Task: estimate the ML-r²SCAN result for Pd$_2$Mg$_3$Sc [Fd-3m, no. 227].
Answer: imaginary part of the relative permittivity at 633 nm 18.8

Q: What does ML-r²SCAN give for Pt$_4$Ir$_2$Ga$_9$Sc$_4$Mg$_2$ [C2/m, no. 12]?
A: The imaginary part of the relative permittivity at 633 nm is 19.8.

Q: What does ML-r²SCAN give for Ag$_5$Rh$_4$Ca [P4/mmm, no. 123]?
A: The imaginary part of the relative permittivity at 633 nm is 17.7.

Q: What does ML-r²SCAN give for Zn$_4$CuSc [Pmma, no. 51]?
A: The imaginary part of the relative permittivity at 633 nm is 22.1.

Q: What does ML-r²SCAN give for Mn$_3$Ta$_2$Zr [P4/mmm, no. 123]?
A: The imaginary part of the relative permittivity at 633 nm is 30.0.

Task: estimate the ML-r²SCAN result for GaCuTa [Imma, no. 74].
Answer: imaginary part of the relative permittivity at 633 nm 19.9

Task: estimate the ML-r²SCAN result for RhPdAg$_2$Co$_2$Hf$_2$ [R-3m, no. 166].
Answer: imaginary part of the relative permittivity at 633 nm 20.1

Q: What does ML-r²SCAN give for La4Pt2CuZn [R-3m]?
A: The imaginary part of the relative permittivity at 633 nm is 13.9.

Task: estimate the ML-r²SCAN result for Rh$_5$MoTa$_2$ [Pbam, no. 55].
Answer: imaginary part of the relative permittivity at 633 nm 33.0

Task: estimate the ML-r²SCAN result for Zn$_4$ZrCa$_3$ [P4/mmm, no. 123].
Answer: imaginary part of the relative permittivity at 633 nm 12.9

Q: What does ML-r²SCAN give for CuAu2Sn [Cmcm]?
A: The imaginary part of the relative permittivity at 633 nm is 20.4.

Q: What does ML-r²SCAN+rVV10 give for ZrAg$_3$Se$_4$ [Pmm2, no. 25]?
A: The imaginary part of the relative permittivity at 633 nm is 3.6.

Task: estimate the ML-r²SCAN result for Fe$_2$Pd$_9$Ge [P4/mmm, no. 123].
Answer: imaginary part of the relative permittivity at 633 nm 31.2

Task: estimate the ML-r²SCAN result for Sn$_3$AuAg [Pnma, no. 62].
Answer: imaginary part of the relative permittivity at 633 nm 26.9

Q: What does ML-r²SCAN give for Ga$_2$Pd$_5$ [C2/c, no. 15]?
A: The imaginary part of the relative permittivity at 633 nm is 19.7.

Task: estimate the ML-r²SCAN result for CuPd$_9$Hf$_2$ [P4/mmm, no. 123].
Answer: imaginary part of the relative permittivity at 633 nm 27.7

Task: estimate the ML-r²SCAN+rVV10 result for La$_9$SiGe$_2$SbAs$_2$ [P3m1, no. 156].
Answer: imaginary part of the relative permittivity at 633 nm 12.7

Q: What does ML-r²SCAN give for ordered Sr$_{0.75}$Ca$_{0.25}$Zr$_4$Pd$_5$ [P4/mmm, no. 123]?
A: The imaginary part of the relative permittivity at 633 nm is 10.9.

Task: estimate the ML-r²SCAN result for Pd$_2$SrP$_2$ [C2/c, no. 15].
Answer: imaginary part of the relative permittivity at 633 nm 11.3

Q: What does ML-r²SCAN give for Zr3Ti [P63/mmc]?
A: The imaginary part of the relative permittivity at 633 nm is 30.9.

Task: estimate the ML-r²SCAN result for UMn2 [Fd-3m].
Answer: imaginary part of the relative permittivity at 633 nm 31.3

Q: What does ML-r²SCAN give for Hf$_2$C [Pbcn, no. 60]?
A: The imaginary part of the relative permittivity at 633 nm is 12.3.

Task: estimate the ML-r²SCAN result for Ag$_2$AuIn$_8$ [C2/m, no. 12].
Answer: imaginary part of the relative permittivity at 633 nm 19.2

Q: What does ML-r²SCAN give for SnZr$_3$ [I4/mmm, no. 139]?
A: The imaginary part of the relative permittivity at 633 nm is 19.5.

Q: What does ML-r²SCAN give for Pt$_{12}$Ga$_7$ScBa$_4$ [Pm, no. 6]?
A: The imaginary part of the relative permittivity at 633 nm is 16.1.

Q: What does ML-r²SCAN give for Rh$_4$Ag$_3$CaO$_{12}$ [Im-3, no. 204]?
A: The imaginary part of the relative permittivity at 633 nm is 8.8.

Q: What does ML-r²SCAN give for CuCo$_2$La$_2$ [C2/c, no. 15]?
A: The imaginary part of the relative permittivity at 633 nm is 26.6.

Q: What does ML-r²SCAN give for Sn$_8$NO$_3$ [C2/m, no. 12]?
A: The imaginary part of the relative permittivity at 633 nm is 14.1.

Task: estimate the ML-r²SCAN result for ZnRhBeGa [F-43m, no. 216].
Answer: imaginary part of the relative permittivity at 633 nm 5.9

Q: What does ML-r²SCAN give for Al$_4$Pt$_{13}$La$_6$ [P2/m, no. 10]?
A: The imaginary part of the relative permittivity at 633 nm is 17.9.

Task: estimate the ML-r²SCAN result for FePa$_4$Ca$_2$Se$_8$ [P-3m1, no. 164].
Answer: imaginary part of the relative permittivity at 633 nm 4.0

Task: estimate the ML-r²SCAN result for Al$_4$Mg$_5$ [Immm, no. 71].
Answer: imaginary part of the relative permittivity at 633 nm 28.2